README: all listed values are machine-learned estimates of what the stated method would give and should not be cited as calculations or measurements. Some random noise has been added.

Going by estimated HSE06, the binding energy (separated minus paired, all defects neutral) for one Pt atom in an interstitial position next to the Cr interstitial in monoclinic ZrO2 should be 0.4 eV.
Estimated HSE06 binding energy (cost of moving the two defects far apart, all species neutral) for a vacancy on the La sublattice with substitutional W on the La site as its nearest neighbour in La2O3: about 2.1 eV.
If estimated HSE06 is used for Bi on the La sublattice immediately neighbouring one Ca atom in place of a host La atom in hexagonal La2O3, the resulting defect binding energy (pair and separate parts all uncharged, positive means bound) is 3.4 eV.
The estimated HSE06 data give the pairing energy (isolated neutral defects minus neutral pair, positive if bound) for an extra O atom on the monolayer in the first coordination shell of the Fe_W substitutional defect in monolayer WS2 as 1.23 eV.
Entry for one P atom in place of a host N atom next to a single B vacancy in cubic BN: estimated HSE06 binding energy (energy released when two neutral defects form a neutral pair) = 6.47 eV.
Estimated HSE06 pair dissociation energy (energy needed to split the neutral pair into isolated neutral defects) for one Hf atom in an interstitial position in the first coordination shell of Se on the O sublattice in crystalline InGaZnO4, with Ga and Zn ordered in rows: -0.2 eV.
In the estimated HSE06 description of a complex of O substituting for N and one Hf atom in an interstitial position at nearest-neighbour separation in wurtzite GaN, the pair binding energy (neutral charge states, negative if unbound) is about 0.3 eV.
With exchange and correlation described by estimated HSE06, the neutral-pair binding energy for Cu substituting for Hf as a nearest neighbour of As substituting for O in monoclinic HfO2 is 3.8 eV.
The pair binding energy (energy of the isolated neutral defects minus that of the neutral pair) that estimated HSE06 assigns to a single O interstitial immediately neighbouring a single Cr interstitial in zinc-blende GaP is 1.7 eV.
For substitutional Cl on the Se site directly beside an added Ti atom on top of the layer in monolayer WSe2, the defect-pair binding energy (all species neutral, positive for attraction) expected from estimated HSE06 is 3.34 eV.
Based on estimated HSE06, the binding energy (neutral pair relative to its separate neutral parts, positive if bound) for one Cl atom in an interstitial position and a single P atom replacing S in adjacent positions in the bulk 2H-MoS2 lattice is estimated at 1.9 eV.
Here the binding energy (drop in energy from two distant neutral defects to one neutral pair) for a complex of the V_Sb defect and the B-on-Ga substitution at nearest-neighbour separation in zinc-blende GaSb is given by estimated HSE06 as about 0.2 eV.
When the nearest-neighbour pair of Br on the Se sublattice and one Nb atom in place of a host W atom in bulk 2H-WSe2 is treated with estimated HSE06, the neutral complex binding energy is 1.63 eV.
With estimated HSE06, the pair dissociation energy (energy needed to split the neutral pair into isolated neutral defects) for a defect pair in GaAs (F-43m) with Cl on the As sublattice next to the Co interstitial is about 0.6 eV.
For the neutral binding energy (referenced to the two isolated neutral defects, positive if pairing is favoured) for Ni on the Zr sublattice and Pt at an interstitial site on neighbouring sites in monoclinic ZrO2, the estimated HSE06 value is about 5.25 eV.
For the binding energy for Sb on the P sublattice as a nearest neighbour of one Hf atom in place of a host In atom in InP (remark: all defects neutral), the estimated HSE06 value is 0.13 eV.
With estimated HSE06, the association energy (energy released on pairing, with all species neutral) for a complex of a single vanadium interstitial and the Br_C substitutional defect at nearest-neighbour separation in diamond is 2.5 eV.
